1. (Ba,Sm)O_x-inserted amorphous SiO2/HfO2 (inserted cations: 75% Ba, 25% Sm): ML-r²SCAN (remark: a learned potential made the glass; this method failed a lab check; the HfO2 is largely crystalline) threshold voltage shift ΔV_th -1.19 V
2. (Ge,Li)O_x-inserted amorphous SiO2/HfO2 (inserted cations: 75% Ge, 25% Li): ML-r²SCAN (remark: a learned potential made the glass; this method failed a lab check; the HfO2 is largely crystalline) threshold voltage shift ΔV_th -0.39 V
3. a-SiO2/(Sr,In)O_x/a-HfO2 (interlayer with Sr:In = 50:50 and 10.9×10¹⁴ cations cm⁻²): ML-r²SCAN (remark: a learned potential made the glass; this method failed a lab check; the HfO2 is largely crystalline) threshold voltage shift ΔV_th -0.78 V
4. a-SiO2/(Te,V)O_x/a-HfO2 (interlayer with Te:V = 50:50 and 10.9×10¹⁴ cations cm⁻²): ML-r²SCAN (remark: a learned potential made the glass; this method failed a lab check; the HfO2 is largely crystalline) threshold voltage shift ΔV_th -0.66 V
5. amorphous SiO2/HfO2 with an oxide layer of 75% Lu and 25% Eu: ML-r²SCAN (remark: a learned potential made the glass; this method failed a lab check; the HfO2 is largely crystalline) threshold voltage shift ΔV_th -0.30 V
6. (Ce,Te)O_x-inserted amorphous SiO2/HfO2 (inserted cations: 50% Ce, 50% Te): ML-r²SCAN (remark: a learned potential made the glass; this method failed a lab check; the HfO2 is largely crystalline) threshold voltage shift ΔV_th -0.63 V
7. (La,Li)O_x-inserted amorphous SiO2/HfO2 (inserted cations: 50% La, 50% Li): ML-r²SCAN (remark: a learned potential made the glass; this method failed a lab check; the HfO2 is largely crystalline) threshold voltage shift ΔV_th -0.79 V
8. amorphous SiO2/HfO2 with an oxide layer of 75% Sn and 25% Ce: ML-r²SCAN (remark: a learned potential made the glass; this method failed a lab check; the HfO2 is largely crystalline) threshold voltage shift ΔV_th -0.17 V